Read every value below as a machine-learned estimate of what the stated method would give, not as a calculation or measurement. Some random noise has been added.

System: P occupying one Si site in the interfacial region of Nb5Si3/SiGe(100) (remark: an idealized interface); functional: ML-r²SCAN; dopant segregation energy (positive if the dopant prefers the semiconductor interior to every interface site): -1.4 eV.
Next is bismuth incorporated on the oxygen sublattice paired with gold incorporated on the zirconium sublattice in monoclinic ZrO2, where ML-HSE puts the pairing energy (neutral pair from neutral constituents, > 0 is attractive) at 3.6 eV.
Evaluating the pairing energy (> 0 is attractive) for neutral pair from neutral constituents for the Se_N–Au_i complex in beta-Si3N4 with ML-HSE gives 2.7 eV.
[ML-HSE] The E_bind (neutral defects, > 0 is attractive) for Au on Sc's site next to interstitial Ta in cubic Sc2O3 (Ia-3) is 6.4 eV.
If ML-HSE is used for the (As_Ge + S_Ge) complex in diamond-cubic Ge, the resulting complex binding energy (positive means attraction) for neutral pair from neutral constituents is 1.2 eV.
When the vacancy-centred C2N2V cluster in α-germanium is treated with ML-HSE, the full dissociation energy (cost of separating the cluster into a vacancy and individual dopants, all neutral) is 4.1 eV.
Result for a N vacancy paired with Ag at the B position (V_N–Ag_B) in hexagonal boron nitride, ML-HSE level, binding energy Eb (positive if bound) for neutral defects: 7.3 eV.
For TaB(111) (CrB structure) coated with Ru(0001), with 11.5 S atoms per square nanometre at the boundary (remark: not checked against measurements), ML-r²SCAN gives the work of separation after relaxation as 1.7 J/m2.
ML-r²SCAN+rVV10 | the Ni(001)/Ga2O3(010) (β-gallia structure) interface after the addition of N at a coverage of 0.77 ML (remark: this method failed a lab check: a work of adhesion's change between two substrates) | work of adhesion (energy per area to part the interface into relaxed surfaces, leaving the impurity where the energy is lower) | about 0.5 J/m2
If ML-r²SCAN is used for the Mg(0001)-on-TiN(001) (rock salt structure) interface carrying an amount of C equivalent to 0.56 ML (remark: not checked against measurements), the resulting relaxed work of separation (cost per unit area of detaching the film, with the impurity on the more favourable face) is 1.0 J/m2.
Method: ML-r²SCAN; property: work of separation after relaxation; structure: a layer of Sn(100) on a substrate of LiTaO3(10-10) (lithium niobate structure) with Mg impurities at 2.8e14 cm⁻² sandwiched between them (remark: not checked against measurements); value: about 0.7 J/m2.
Q: What is the ML-HSE association energy for neutral pair from neutral constituents (energy cost of separating the pair) for the manganese-ruthenium pair (Mnᵢ–Ruᵢ) in tetragonal germanium dioxide? A: about 0.5 eV.
Estimated incremental interstitial binding energy for a vacancy decorated with four Al on adjacent substitutional sites in Ge after capturing an interstitial Hf atom (remark: all defects neutral) (ML-HSE): 1.6 eV.
What does ML-HSE give for the attachment energy (one extra neutral interstitial joining a neutral cluster, positive if bound) of a vacancy with two In on neighbouring lattice sites in diamond cubic Si (Fd-3m) with interstitial Au attached? 4.22 eV.
